Estimates, from a fitted model

Table. ML-estimated bulk modulus B [GPa].
Nb2ZnBi6O15: 79
YRu4Si12: 170
TbGaSnBeAg: 80
Nb8Ni: 190
Ba2CaTl2(ZnO4)2: 100
Al2SeS2: 36
GdCoO3: 180
YbNiGe3: 90
Tb2V2Fe2CuS11: 67
Mo0.3N0.7: 230
Bi2As8O15: 35
Be0.04Cd0.96Te: 43
Mg0.7Mn0.3O: 160
CsBa4Ru2SO13: 62
Cr0.1808In0.7232Ta4S8: 90
LaCo1.88Ni0.1As2: 90
CsS2: 12
Hf5Te8: 49
Se2S: 14
Zr3Si: 110
Y0.2Er0.8PO4: 150
V3Si0.54Ga0.46: 180
Fe0.48Mn0.52: 130
CsGaSiO4: 47
Na0.2Ag0.8Br: 31
sulfur tetrabromide (SBr4): 9
Fe0.89Cu0.11: 140
Ga2CdTe3.97S0.03: 33
BaY2S4: 65
Rb2SeI3Cl9: 12
HRh: 220
Ba2Se3: 34